Formula; Method; Interface energy [J/m²]
NbGe2/Cd2SeTe(110) Schottky junction; ML-r2SCAN; 1.19